Machine-learning estimates, not calculations

Q: What does ML-r2SCAN+rVV10 give for BeO2H2(001) on a P(010) substrate?
A: The work of separation is 0.28 J/m2.

Task: estimate the ML-r2SCAN+rVV10 result for LaMg(110) on a PtSn(10-10) substrate.
Answer: work of separation 2.68 J/m2

Q: What does ML-r2SCAN+rVV10 give for Pbam Ru5Si3(100) on Fm-3m Au(111)?
A: The work of separation is 2.96 J/m2.

Task: estimate the ML-r2SCAN+rVV10 result for Ta2N(10-10) on a Ni3B(011) substrate.
Answer: work of separation 4.54 J/m2

Q: What does ML-r2SCAN+rVV10 give for Ni2Si(001) on a CdCl2(0001) substrate (remark: this method failed a lab check: work of separation)?
A: The work of separation is 0.42 J/m2.

Q: What does ML-r2SCAN+rVV10 give for HfC(100) on a LaCuO2(11-20) substrate (remark: this method failed a lab check: work of separation)?
A: The work of separation is 1.34 J/m2.

Task: estimate the ML-r2SCAN+rVV10 result for Au(111) on a Ti2C(100) substrate.
Answer: work of separation 2.75 J/m2

Q: What does ML-r2SCAN+rVV10 give for Tl(0001)/YF3(001) (β-YF3 structure) (remark: this method failed a lab check: a work of adhesion's change between two substrates)?
A: The work of separation is 0.42 J/m2.

Q: What does ML-r2SCAN+rVV10 give for Pt2Si(101) on a body-centered cubic W(100) substrate?
A: The work of separation is 4.09 J/m2.

Task: estimate the ML-r2SCAN+rVV10 result for CoSn(10-10) on a V2AlC(0001) substrate.
Answer: work of separation 4.18 J/m2

Task: estimate the ML-r2SCAN+rVV10 result for BeS(100) on an InSe(0001) (P6_3/mmc) substrate.
Answer: work of separation 0.34 J/m2

Q: What does ML-r2SCAN+rVV10 give for Ti8C5(01-12) on a NbPd3(001) substrate?
A: The work of separation is 3.86 J/m2.

Task: estimate the ML-r2SCAN+rVV10 result for LaInO3(100) on a Sr2Ta2O7(010) substrate.
Answer: work of separation 1.16 J/m2

Task: estimate the ML-r2SCAN+rVV10 result for NbTe4(110) on a TaB(111) substrate.
Answer: work of separation 1.72 J/m2

Q: What does ML-r2SCAN+rVV10 give for TiRe(100) on a CaF2(110) substrate (remark: this method failed a lab check: work of separation)?
A: The work of separation is 0.77 J/m2.

Task: estimate the ML-r2SCAN+rVV10 result for hexagonal GaN(10-10) on a ZnO2H2(001) substrate.
Answer: work of separation 1.91 J/m2

Q: What does ML-r2SCAN+rVV10 give for YAg(111) on a LaB6(111) substrate?
A: The work of separation is 1.79 J/m2.

Q: What does ML-r2SCAN+rVV10 give for Sr2GeSe4(010) on a CuAlS2(110) substrate?
A: The work of separation is 0.78 J/m2.

Q: What does ML-r2SCAN+rVV10 give for BaAu2P4(011) on a MgBr2(0001) substrate?
A: The work of separation is 0.22 J/m2.

Task: estimate the ML-r2SCAN+rVV10 result for R-3 YI3(0001) on P41212 TeO2(110).
Answer: work of separation 0.19 J/m2

Q: What does ML-r2SCAN+rVV10 give for ScPO4(110) on a La4Ti3O12(01-12) substrate?
A: The work of separation is 0.94 J/m2.

Task: estimate the ML-r2SCAN+rVV10 result for P42/nmc Nb4O5(100) on Pm-3m ZrRu(110).
Answer: work of separation 4.12 J/m2

Task: estimate the ML-r2SCAN+rVV10 result for AgMg(110)/B-terminated AlB2(0001) (aluminium diboride structure) (remark: this method has passed no lab check, and failed one on pairs that react).
Answer: work of separation 2.43 J/m2

Task: estimate the ML-r2SCAN+rVV10 result for Ce(001) on Re-ended ReB2(0001) (rhenium diboride structure) (remark: this method has passed no lab check, and failed one on pairs that react).
Answer: work of separation 3.79 J/m2